Surrogate-model predictions

When the Br_Si-S_Si complex in 4H-SiC (space group P63mc) is calculated with surrogate HSE06 (remark: shallow levels aren't counted), the transition level above valence band (+1/0) is 2.37 eV.